Please note that all values here are machine-learned estimates of the indicated method's results, not actual calculations or measurements. Some random noise has been added.

For an extra Ru atom between lattice sites adjacent to the Co interstitial in SiGe, ordered as zinc blende (the real alloy is random), we find the ML-estimated HSE06 neutral-pair binding energy to be about 0.8 eV.
Density functional theory with ML-estimated HSE06 puts the neutral complex binding energy for a single Pd interstitial in the first coordination shell of one P atom in place of a host Ge atom in SiGe, ordered as zinc blende (the real alloy is random) at 0.34 eV.
When Si containing the Na_i defect attached to the vacancy-dopant cluster Bi2V is treated with ML-estimated HSE06, the incremental binding energy (separate cluster and interstitial minus the combined complex, all neutral) is about 1.60 eV.
Method: ML-estimated HSE06; property: binding energy (separated minus paired, all defects neutral); structure: the 1NN complex of one Mg atom in place of a host Ge atom with one Li atom in an interstitial position in SiGe (F-43m); value: 1.60 eV.
The value we adopt for the ML-estimated HSE06 pair dissociation energy (energy needed to split the neutral pair into isolated neutral defects) of the 1NN complex of a substitutional Ti atom with substitutional Ca in germanium is 1.8 eV.
Based on ML-estimated HSE06, the stepwise interstitial binding energy for the vacancy-centred Ga4V cluster in silicon with the Mn_i defect attached (remark: all defects neutral) is estimated at about 1.7 eV.
[ML-estimated HSE06] The defect-pair binding energy for the first-neighbour pair formed by the Pd_Ge substitutional defect and one Ru atom in an interstitial position in SiGe, ordered as zinc blende (the real alloy is random) (remark: all defects neutral) is 1.72 eV.
The interstitial trapping energy for Zr at an interstitial site bound to a cluster of four Se substituted next to a vacancy in silicon (remark: all defects neutral), according to ML-estimated HSE06, is 1.39 eV.
Next is the nearest-neighbour pair of the Nb-on-Ge substitution and a single Cd atom replacing Ge in SiGe, where ML-estimated HSE06 puts the defect-pair binding energy (all species neutral, positive for attraction) at about 1.7 eV.
This section concerns a single Cu atom replacing Ge and Al occupying one Si site side by side in SiGe (F-43m), whose binding energy (energy released when two neutral defects form a neutral pair) in ML-estimated HSE06 is 0.52 eV.
For an extra Ag atom between lattice sites trapped by a vacant site bordered by four Sb in substitutional positions in silicon (remark: all defects neutral), the interstitial trapping energy at the ML-estimated HSE06 level of theory is about 2.2 eV.
Method: ML-estimated HSE06; property: trapping energy (energy released when the neutral cluster binds one more neutral interstitial); structure: one Zr atom in an interstitial position trapped by a vacancy decorated with two Mg on adjacent substitutional sites in silicon; value: 1.74 eV.
[ML-estimated HSE06] The binding energy (energy released when two neutral defects form a neutral pair) for a single Hf interstitial paired with substitutional Mo at nearest-neighbour distance in Si (Fd-3m) is about 2.3 eV.
